Machine-learning estimates, not calculations

With ML-estimated HSE, we obtain for the (Be_B + Lu_B) complex in h-boron nitride (space group P6_3/mmc) a complex binding energy for neutral defects (positive means attraction) of 1.67 eV.
With ML-predicted HSE, we obtain for the (O_C + Sc_Si) complex in 4H-silicon carbide a complex binding energy for neutral defects (positive means attraction) of 3.86 eV.
With surrogate HSE, we obtain for Br on O's site next to interstitial H in rhombohedral LaAlO3 (space group R-3c) a complex binding energy for Fermi level at the conduction band minimum (positive means attraction) of 0.49 eV.
Calculations on Ag on Si's site next to N on Ge's site in zinc-blende SiGe (space group F-43m) (an ordered alloy) with surrogate HSE yield a complex binding energy for Ag_Si⁻¹ + N_Ge⁻¹ → (Ag_Si–N_Ge)⁻² (positive means attraction) of 1.47 eV.
With surrogate HSE, we obtain for Be on In's site next to Sr on In's site in bixbyite In2O3 (space group Ia-3) a complex binding energy for Be_In⁻¹ + Sr_In⁻¹ → (Be_In–Sr_In)⁻² (positive means attraction) of 0 eV.
Calculations on the (V_O + Co_i) complex in ordered Hf0.5Zr0.5O2 (space group Pc) (compositionally ordered alloy) with estimated HSE yield a complex binding energy for V_O⁻² + Co_i⁻¹ → (V_O–Co_i)⁻³ (positive means attraction) of 1.18 eV.
Calculations on Li on Ga's site next to Se on As's site in zinc-blende GaAs (space group F-43m) with surrogate HSE yield a complex binding energy for Li_Ga⁻¹ + Se_As⁺¹ → (Li_Ga–Se_As)⁰ (positive means attraction) of 0.85 eV.
With ML-predicted HSE, we obtain for the (Cd_Zn + Sn_Zn) complex in wurtzite zinc oxide (space group P6_3mc) a complex binding energy for Cd_Zn⁰ + Sn_Zn⁺¹ → (Cd_Zn–Sn_Zn)⁺¹ (positive means attraction) of 0.12 eV.
With surrogate HSE, we obtain for the (C_O + Re_La) complex in hexagonal lanthanum oxide (space group P-3m1) a complex binding energy for C_O⁻¹ + Re_La⁺² → (C_O–Re_La)⁺¹ (positive means attraction) of 2.2 eV.
With ML-HSE, we obtain for the (Mg_Zn + Re_Zn) complex in InGaZnO4 (IGZO) (space group P2/m) (compositionally ordered alloy) a complex binding energy for neutral defects (positive means attraction) of 0.04 eV.
Calculations on P on O's site next to a vacancy of O in rutile SnO2 (space group P42/mnm) with ML-predicted HSE yield a complex binding energy for P_O⁺⁵ + V_O⁺² → (P_O–V_O)⁺⁷ (positive means attraction) of -2.33 eV.
With surrogate HSE, we obtain for In on Ga's site next to interstitial Cl in β-Ga2O3 (space group C2/m) a complex binding energy for In_Ga⁰ + Cl_i⁻¹ → (In_Ga–Cl_i)⁻¹ (positive means attraction) of 0.3 eV.
Calculations on the (Ti_Be + Ni_i) complex in bromellite (beryllium oxide) with estimated HSE yield a complex binding energy for neutral defects (positive means attraction) of 1.08 eV.
With surrogate HSE, we obtain for the (B_Ge + Cu_i) complex in diamond-cubic germanium (space group Fd-3m) a complex binding energy for B_Ge⁻¹ + Cu_i⁺¹ → (B_Ge–Cu_i)⁰ (positive means attraction) of 0.39 eV.
Calculations on Hf on Si's site next to P on Si's site in β-Si3N4 (space group P63/m) with ML-HSE yield a complex binding energy for Hf_Si⁰ + P_Si⁺¹ → (Hf_Si–P_Si)⁺¹ (positive means attraction) of 0.27 eV.
With ML-HSE, we obtain for the (Cd_Al + N_i) complex in corundum (alumina) a complex binding energy for Cd_Al⁻¹ + N_i⁺² → (Cd_Al–N_i)⁺¹ (positive means attraction) of 1.27 eV.
With ML-estimated HSE, we obtain for As on Si's site next to Li on Si's site in alpha-quartz SiO2 (space group P3221) a complex binding energy for As_Si⁺¹ + Li_Si⁰ → (As_Si–Li_Si)⁺¹ (positive means attraction) of 1.27 eV.
With surrogate HSE, we obtain for the (Mg_Y + Si_O) complex in cubic yttrium oxide (space group Ia-3) a complex binding energy for Mg_Y⁻¹ + Si_O⁻¹ → (Mg_Y–Si_O)⁻² (positive means attraction) of 0.4 eV.
Calculations on the (Ca_Zr + In_Zr) complex in m-zirconia with ML-predicted HSE yield a complex binding energy for Fermi level at the host's own trapped hole's level (positive means attraction) of 0.58 eV.
With estimated HSE, we obtain for the (Na_Mo + Nb_Mo) complex in 2H-molybdenum disulfide (space group P6_3/mmc) a complex binding energy for Fermi level at the valence band maximum (positive means attraction) of 0.29 eV.
Calculations on a substitutional Ag impurity paired with interstitial vanadium in diamond cubic silicon with ML-HSE yield a complex binding energy for Ag_Si⁰ + vanadium_i⁺¹ → (Ag_Si–vanadium_i)⁺¹ (positive means attraction) of 1.37 eV.
Calculations on Sr on Hf's site next to interstitial Fe in HfO2 (space group Pca21) with ML-estimated HSE yield a complex binding energy for Sr_Hf⁻² + Fe_i⁺¹ → (Sr_Hf–Fe_i)⁻¹ (positive means attraction) of 0.7 eV.
Calculations on the (V_O + V_O) complex in B1 magnesium oxide with surrogate HSE yield a complex binding energy for V_O⁰ + V_O⁺¹ → (V_O–V_O)⁺¹ (positive means attraction) of 0.23 eV.
Calculations on the (Nb_Ga + Re_Ga) complex in zinc-blende gallium phosphide with ML-predicted HSE yield a complex binding energy for Nb_Ga⁺¹ + Re_Ga⁰ → (Nb_Ga–Re_Ga)⁺¹ (positive means attraction) of 0.33 eV.
With ML-predicted HSE, we obtain for the (Na_Sr + W_Sr) complex in antiferrodistortive strontium titanate a complex binding energy for Na_Sr⁻¹ + W_Sr⁺² → (Na_Sr–W_Sr)⁺¹ (positive means attraction) of 0.08 eV.
With surrogate HSE, we obtain for the (Br_N + Sr_Ga) complex in wurtzite gallium nitride (space group P6_3mc) a complex binding energy for Fermi level at the valence band maximum (positive means attraction) of 0.35 eV.
With ML-HSE, we obtain for the (As_Te + Cu_Cd) complex in cubic cadmium telluride a complex binding energy for Fermi level in the middle of the gap (positive means attraction) of -0.39 eV.
Calculations on La on Zr's site next to Mo on Zr's site in ZrSiO4 (space group I41/amd) with estimated HSE yield a complex binding energy for neutral defects (positive means attraction) of 3.44 eV.
With ML-predicted HSE, we obtain for the (Mg_Al + H_i) complex in zinc-blende aluminum arsenide a complex binding energy for neutral defects (positive means attraction) of 2.35 eV.
With estimated HSE, we obtain for the (Sb_Ti + Sn_Ti) complex in rutile titanium dioxide a complex binding energy for Sb_Ti⁰ + Sn_Ti⁰ → (Sb_Ti–Sn_Ti)⁰ (positive means attraction) of -0.11 eV.
Calculations on the (P_C + H_i) complex in C (carbon) (space group Fd-3m) with estimated HSE yield a complex binding energy for P_C⁺¹ + H_i⁰ → (P_C–H_i)⁺¹ (positive means attraction) of -0.22 eV.
With ML-estimated HSE, we obtain for the (Se_As + F_i) complex in CuAu-I ordered In0.5Ga0.5As (space group P-4m2) (compositionally ordered alloy) a complex binding energy for Se_As⁺¹ + F_i⁻¹ → (Se_As–F_i)⁰ (positive means attraction) of 0.43 eV.